# Properties predicted by machine learning (not calculations)

At the ML-DFT (r2SCAN) level, Zr3AuC in Cmcm shows a room-temperature resistivity of 56 μΩ-cm.

According to ML-DFT (r2SCAN), Zr8ScMo6N5 in R-3m, No. 166 has a room-temperature resistivity of 38.4 μΩ-cm.

At the ML-DFT (r2SCAN) level, Sc3PtCo2 in P-3m1, No. 164 shows a room-temperature resistivity of 10.5 μΩ-cm.

At the ML-DFT (r2SCAN) level, Mo6AgC in I4mm shows a room-temperature resistivity of 39.5 μΩ-cm.

According to ML-DFT (r2SCAN), LaEr7Zr7TaRh8 in P-62m, No. 189 has a room-temperature resistivity of 119 μΩ-cm.

According to ML-DFT (r2SCAN), YZn2 in P6_3/mmc, No. 194 has a room-temperature resistivity of 58 μΩ-cm.

According to ML-DFT (r2SCAN), calcium iron arsenide in P-6m2, No. 187 has a room-temperature resistivity of 91 μΩ-cm.

At the ML-DFT (PBEsol) level, AlCr6SiSn6 in Amm2, No. 38 shows a room-temperature resistivity of 116 μΩ-cm.

At the ML-DFT (PBEsol) level, La7YIr2Rh14 in I4/mcm shows a room-temperature resistivity of 69 μΩ-cm.

According to ML-DFT (PBEsol), Y3Os in Pnma, No. 62 has a room-temperature resistivity of 146 μΩ-cm.

At the ML-DFT (r2SCAN) level, YLu7Ti8Ge8 in P2_12_12_1, No. 19 shows a room-temperature resistivity of 123 μΩ-cm.

According to ML-DFT (PBEsol), Fe5Pt3 in P4/mmm, No. 123 has a room-temperature resistivity of 5.3 μΩ-cm.

At the ML-DFT (r2SCAN) level, HoHf2TiP4 in P-3m1, No. 164 shows a room-temperature resistivity of 29.6 μΩ-cm.

According to ML-DFT (r2SCAN), LaTi2N3 in Immm has a room-temperature resistivity of 41.6 μΩ-cm.

At the ML-DFT (r2SCAN) level, HfIr2 in R3, No. 146 shows a room-temperature resistivity of 64 μΩ-cm.

According to ML-DFT (r2SCAN), TiPdSb2 in P4/nmm, No. 129 has a room-temperature resistivity of 43.9 μΩ-cm.

At the ML-DFT (PBEsol) level, FeHfN2 in P3m1, No. 156 shows a room-temperature resistivity of 77 μΩ-cm.

According to ML-DFT (r2SCAN), W7Zn in C2/m, No. 12 has a room-temperature resistivity of 23.0 μΩ-cm.

According to ML-DFT (r2SCAN), Er3Rh6Si2 in Ibam, No. 72 has a room-temperature resistivity of 65 μΩ-cm.

According to ML-DFT (r2SCAN), Mg2Ag6Zn3 in C2/m has a room-temperature resistivity of 6.9 μΩ-cm.

At the ML-DFT (r2SCAN) level, TaSe3 in Cmcm shows a room-temperature resistivity of 68 μΩ-cm.

At the ML-DFT (r2SCAN) level, LiNi2Sn in Fm-3m, No. 225 shows a room-temperature resistivity of 8.5 μΩ-cm.

According to ML-DFT (r2SCAN), silicon monophosphide in I4mm, No. 107 has a room-temperature resistivity of 7.7 μΩ-cm.

According to ML-DFT (r2SCAN), VZn2 in I4_1/amd, No. 141 has a room-temperature resistivity of 30.7 μΩ-cm.